Approximate values from a learned model for possibly hypothetical materials (not calculations).

Calculations on Ca$_6$PtP$_2$ in P-62m with ML-r²SCAN+rVV10 yield a formation energy of -1.0 eV per atom. Calculations on the Er$_3$Si$_5$/GaN(10-10) metal-semiconductor junction with ML-r²SCAN yield an interface energy of 0.1 J/m². With ML-r²SCAN, we obtain for Hf$_2$Co$_4$Ga$_3$ in C2/m a phonon-limited resistivity at 300 K of 57 μΩ cm. Calculations on the Nb$_3$Au/AlGaN$_2$(000-1) metal-semiconductor junction with ML-r²SCAN yield an interface energy of 0.6 J/m².